Estimates, from a fitted model

# ML-estimated formation enthalpy [eV per atom]; ML-estimated elastic modulus E [GPa]; ML-estimated Debye temperature θ_D [K]; ML-estimated bulk modulus B [GPa]; ML-estimated volume per atom [Å³]
SrSc$_2$ | -0.02 40.0 241 31.4 33.1
Zr$_3$Ga | -0.41 137 325 100 20.8
Pm$_2$S$_3$ (promethium(III) sulfide) | -2.4 98 309 84 22.8
AgHg$_2$PS$_4$ | -0.29 36.7 171 37.7 22.9
NbHg | 0.06 163 259 133 18.70
Pr$_6$Tb$_3$Nb$_5$O$_{26}$ | -3.5 160 412 139 13.64
MnPt$_2$ | -0.41 242 296 202 14.75
Ni$_2$Ga | -0.36 165 364 174 11.62